Estimates, from a fitted model

Columns: ML-estimated enthalpy of formation ΔH_f [eV per atom]; ML-estimated thermal conductivity [W/m·K]; ML-estimated Youngs modulus [GPa]
ZrP$_3$: -0.85, 10.6, 158
Rb$_2$TcBr$_6$: -1.30, 0.65, 18.8
RbMoO$_3$ (Pm$\bar{3}$m, No. 221): -2.09, 67, 238
cesium tetrachloroaurate: -1.09, 0.69, 13.0
AgCSSb: 0.20, 1.07, 27.8
MgH$_{1.68}$F$_{0.32}$: -0.84, 6.2, 92
La$_2$Ge: -0.72, 3.45, 68
CaPN$_2$: -1.19, 8.6, 190